# Predictions of a model fitted to DFT for real and hypothetical materials

Within ML-r2SCAN, amorphous Zr62B25Ga13 (remark: a learned potential made the glass) is found to have a formation energy of -0.3 eV/atom.
amorphous Ca–Ta (80 at.% Ca and 20 at.% Ta) was studied in ML-r2SCAN (remark: a learned potential made the glass), where its formation energy equals 0.2 eV/atom.
Within ML-r²SCAN+rVV10, amorphous Bi51Cu49 oxide (remark: a learned potential made the glass) is found to have a formation energy of -1.1 eV/atom.
amorphous W0.5P0.3Al0.14Li0.06O2.49 was studied in ML-r²SCAN+rVV10 (remark: a learned potential made the glass), where its formation energy equals -2.4 eV/atom.
amorphous Al2O3-BaO-ZrO2 (molar ratio 42.9:42.9:14.3) was studied in ML-r²SCAN+rVV10 (remark: a learned potential made the glass), where its formation energy equals -3.3 eV/atom.
Within ML-r2SCAN, amorphous Al0.72Co0.28 (remark: a learned potential made the glass) is found to have a formation energy of -0.2 eV/atom.
Within ML-r²SCAN+rVV10, amorphous Ge0.43P0.14Se0.29S0.14 (remark: a learned potential made the glass) is found to have a formation energy of -0.1 eV/atom.
Within ML-r²SCAN+rVV10, amorphous Al0.55Nb0.36Si0.09O1.905 (remark: a learned potential made the glass) is found to have a formation energy of -3.0 eV/atom.